Estimates, from a fitted model

For each compound: ML-estimated thermal conductivity [W/(m K)]; ML-estimated Debye temperature [K]
BaZrSe3 (barium zirconium selenide): 0.79 223
Sn2.97Ge0.03As2: 17.0 230
CaS3Sr2: 5.9 349
Ho2Si2S7: 1.61 288
MnSe3Si: 3.15 211
BeCd3S4 (I-42m, #121): 3.90 270
Nd0.6La2.4Mg0.5SiS7 (P63): 0.89 300
Be3Cl6HfI4: 0.89 143